Formula & Functional & Remark & Result \\
\hline
Ba0.5Pb0.5Hf0.25Sn0.75O3/SrSn0.5Ti0.5O3 on Sr0.5Pb0.5Sn0.75Ti0.25O3(001) & an ML model of a dielectric-dependent hybrid+SOC & this method failed a lab check & CBM of SrSn$_{0.5}$Ti$_{0.5}$O$_{3}$ relative to Ba$_{0.5}$Pb$_{0.5}$Hf$_{0.25}$Sn$_{0.75}$O$_{3}$ 0.44 eV \\
β-(In$_{0.125}$Ga$_{0.875}$)$_{2}$O$_{3}$/β-AlIn$_{0.25}$Ga$_{0.75}$O$_{3}$ grown on β-Ga$_{2}$O$_{3}$(010) & an ML model of a dielectric-dependent hybrid+SOC & this method failed a lab check & CBM of β-AlIn$_{0.25}$Ga$_{0.75}$O$_{3}$ relative to β-In$_{0.25}$Ga$_{1.75}$O$_{3}$ 0.86 eV \\
KNbO3/PbSnO3 on LSAT(001) & an ML model of a dielectric-dependent hybrid+SOC & this method failed a lab check & CBM of PbSnO$_{3}$ relative to KNbO$_{3}$ 0.84 eV \\
SrTiO$_{3}$/Ba$_{0.5}$Pb$_{0.5}$ZrO$_{3}$ grown on AgNbO$_{3}$(001) & an ML model of a dielectric-dependent hybrid+SOC & this method failed a lab check & CBM of Ba$_{0.5}$Pb$_{0.5}$ZrO$_{3}$ relative to SrTiO$_{3}$ 1.01 eV \\
β-(Al$_{0.125}$Ga$_{0.875}$)$_{2}$O$_{3}$/β-Ga$_{2}$O$_{3}$ grown on β-Al$_{0.25}$Ga$_{1.75}$O$_{3}$(010) & an ML model of a dielectric-dependent hybrid+SOC & this method failed a lab check & CBM of β-Ga$_{2}$O$_{3}$ relative to β-Al$_{0.25}$Ga$_{1.75}$O$_{3}$ -0.25 eV \\
β-(Al$_{0.125}$Ga$_{0.875}$)$_{2}$O$_{3}$/β-Al$_{0.75}$In$_{0.5}$Ga$_{0.75}$O$_{3}$ grown on β-In$_{0.25}$Ga$_{1.75}$O$_{3}$($\bar{2}$01) & an ML model of a dielectric-dependent hybrid+SOC & this method failed a lab check & CBM of β-Al$_{0.75}$In$_{0.5}$Ga$_{0.75}$O$_{3}$ relative to β-Al$_{0.25}$Ga$_{1.75}$O$_{3}$ 0.16 eV \\
β-Al$_{1.5}$In$_{0.25}$Ga$_{0.25}$O$_{3}$/β-AlIn$_{0.25}$Ga$_{0.75}$O$_{3}$ grown on β-Al$_{0.5}$Ga$_{1.5}$O$_{3}$(010) & an ML model of a dielectric-dependent hybrid+SOC & this method failed a lab check & CBM of β-AlIn$_{0.25}$Ga$_{0.75}$O$_{3}$ relative to β-Al$_{1.5}$In$_{0.25}$Ga$_{0.25}$O$_{3}$ -0.37 eV \\
PbTiO3/KNbO3 on La0.5Bi0.5Al0.5Sc0.5O3(001) & an ML model of a dielectric-dependent hybrid+SOC & this method failed a lab check & CBM of KNbO$_{3}$ relative to PbTiO$_{3}$ -0.54 eV \\
Ba$_{0.5}$Pb$_{0.5}$SnO$_{3}$/LaInO$_{3}$ grown on PbHfO$_{3}$(001) & an ML model of a dielectric-dependent hybrid+SOC & this method failed a lab check & CBM of LaInO$_{3}$ relative to Ba$_{0.5}$Pb$_{0.5}$SnO$_{3}$ 1.95 eV \\
β-Al$_{1.25}$In$_{0.5}$Ga$_{0.25}$O$_{3}$/β-BiIn$_{0.25}$Lu$_{0.75}$O$_{3}$ grown on β-Ga$_{2}$O$_{3}$(001) & an ML model of a dielectric-dependent hybrid+SOC & this method failed a lab check & CBM of β-BiIn$_{0.25}$Lu$_{0.75}$O$_{3}$ relative to β-Al$_{1.25}$In$_{0.5}$Ga$_{0.25}$O$_{3}$ -0.44 eV \\
β-AlGaO$_{3}$/β-(Al$_{0.75}$In$_{0.25}$)$_{2}$O$_{3}$ grown on β-Ga$_{2}$O$_{3}$(010) & an ML model of a dielectric-dependent hybrid+SOC & this method failed a lab check & CBM of β-Al$_{1.5}$In$_{0.5}$O$_{3}$ relative to β-AlGaO$_{3}$ -0.29 eV \\
β-Lu2O3/β-In0.25Ga1.75O3 on β-Ga2O3(010) & an ML model of a dielectric-dependent hybrid+SOC & this method failed a lab check & CBM of β-In$_{0.25}$Ga$_{1.75}$O$_{3}$ relative to β-Lu$_{2}$O$_{3}$ -1.97 eV \\
β-Al0.25In0.5Ga1.25O3/β-Al1.25In0.25Ga0.5O3 on β-Al0.25In0.25Ga1.5O3(010) & an ML model of a dielectric-dependent hybrid+SOC & this method failed a lab check & CBM of β-Al$_{1.25}$In$_{0.25}$Ga$_{0.5}$O$_{3}$ relative to β-Al$_{0.25}$In$_{0.5}$Ga$_{1.25}$O$_{3}$ 1.00 eV \\
β-(In$_{0.25}$Ga$_{0.75}$)$_{2}$O$_{3}$/β-Al$_{0.5}$In$_{0.25}$Ga$_{1.25}$O$_{3}$ grown on β-Ga$_{2}$O$_{3}$($\bar{2}$01) & an ML model of a dielectric-dependent hybrid+SOC & this method failed a lab check & CBM of β-Al$_{0.5}$In$_{0.25}$Ga$_{1.25}$O$_{3}$ relative to β-In$_{0.5}$Ga$_{1.5}$O$_{3}$ 0.44 eV \\
β-Al$_{0.75}$In$_{0.25}$GaO$_{3}$/β-Al$_{0.5}$In$_{0.5}$GaO$_{3}$ grown on β-Al$_{1.5}$In$_{0.5}$O$_{3}$(001) & an ML model of a dielectric-dependent hybrid+SOC & this method failed a lab check & CBM of β-Al$_{0.5}$In$_{0.5}$GaO$_{3}$ relative to β-Al$_{0.75}$In$_{0.25}$GaO$_{3}$ -0.46 eV \\
BiScO3/Sr0.5Ca0.5HfO3 on SrTiO3(001) & an ML model of a dielectric-dependent hybrid+SOC & this method failed a lab check & CBM of Sr$_{0.5}$Ca$_{0.5}$HfO$_{3}$ relative to BiScO$_{3}$ 1.60 eV \\
β-Al$_{1.25}$In$_{0.5}$Ga$_{0.25}$O$_{3}$/β-(In$_{0.125}$Ga$_{0.875}$)$_{2}$O$_{3}$ grown on β-Ga$_{2}$O$_{3}$(010) & an ML model of a dielectric-dependent hybrid+SOC & this method failed a lab check & CBM of β-In$_{0.25}$Ga$_{1.75}$O$_{3}$ relative to β-Al$_{1.25}$In$_{0.5}$Ga$_{0.25}$O$_{3}$ -0.63 eV \\
Ba$_{0.5}$Pb$_{0.5}$SnO$_{3}$/KTa$_{0.75}$Nb$_{0.25}$O$_{3}$ grown on Ca$_{0.5}$Pb$_{0.5}$Zr$_{0.5}$Sn$_{0.5}$O$_{3}$(001) & an ML model of a dielectric-dependent hybrid+SOC & this method failed a lab check & CBM of KTa$_{0.75}$Nb$_{0.25}$O$_{3}$ relative to Ba$_{0.5}$Pb$_{0.5}$SnO$_{3}$ 0.15 eV \\
BaTiO$_{3}$/AgSbO$_{3}$ grown on K$_{0.5}$Ag$_{0.5}$TaO$_{3}$(001) & an ML model of a dielectric-dependent hybrid+SOC & this method failed a lab check & CBM of AgSbO$_{3}$ relative to BaTiO$_{3}$ -1.88 eV \\
BiAl0.5Sc0.5O3/NaSbO3 heterojunction grown on BaSn0.25Ti0.75O3(001) & an ML model of a dielectric-dependent hybrid+SOC & this method failed a lab check & CBM of NaSbO$_{3}$ relative to BiAl$_{0.5}$Sc$_{0.5}$O$_{3}$ -1.71 eV \\
LaScO$_{3}$/YGa$_{0.25}$Lu$_{0.75}$O$_{3}$ grown on SrTiO$_{3}$(001) & an ML model of a dielectric-dependent hybrid+SOC & this method failed a lab check & CBM of YGa$_{0.25}$Lu$_{0.75}$O$_{3}$ relative to LaScO$_{3}$ 0.08 eV \\
PbHf0.5Ge0.5O3/NaTaO3 on Ba0.5Sr0.5Zr0.25Ge0.75O3(001) & an ML model of a dielectric-dependent hybrid+SOC & this method failed a lab check & CBM of NaTaO$_{3}$ relative to PbHf$_{0.5}$Ge$_{0.5}$O$_{3}$ 0.10 eV \\
β-Al0.75In0.5Ga0.75O3/β-Al1.25In0.25Ga0.5O3 on β-Al0.75In0.25GaO3(−201) & an ML model of a dielectric-dependent hybrid+SOC & this method failed a lab check & CBM of β-Al$_{1.25}$In$_{0.25}$Ga$_{0.5}$O$_{3}$ relative to β-Al$_{0.75}$In$_{0.5}$Ga$_{0.75}$O$_{3}$ 0.54 eV \\
β-Al$_{0.25}$In$_{0.5}$Ga$_{1.25}$O$_{3}$/β-AlGaO$_{3}$ grown on β-In$_{0.5}$Ga$_{1.5}$O$_{3}$(010) & an ML model of a dielectric-dependent hybrid+SOC & this method failed a lab check & CBM of β-AlGaO$_{3}$ relative to β-Al$_{0.25}$In$_{0.5}$Ga$_{1.25}$O$_{3}$ 1.10 eV \\